Neural-network predictions (not calculations)

- Ga0.08Ge0.04S0.88 glass: an ML model of a learned potential density 2.22 g/cm^3
- Y4MgIr [Pmmn]: ML-r2SCAN meta-GGA predicted electronic band gap 0.00 eV
- KGdSiS4 [P-421c]: ML-HSE06+D3 predicted electronic band gap 3.66 eV
- Pb2(AsSe4)Cl [#40]: ML-r2SCAN meta-GGA ε_∞ 8.3
- Rb4HgF6 [#167]: ML-r2SCAN meta-GGA (remark: without LO-TO splitting) highest optical phonon frequency at Γ 346 cm⁻¹
- Mo2As(001) surface [#129]: ML-r2SCAN meta-GGA surface energy γ 0.36 J/m²
- CrTl2F9 [Cmcm], (100) surface: ML-r2SCAN+U surface energy γ 0.37 J/m²
- BiCu9Si4 [#140]: ML-r2SCAN meta-GGA (remark: without LO-TO splitting) highest optical phonon frequency at Γ 393 cm⁻¹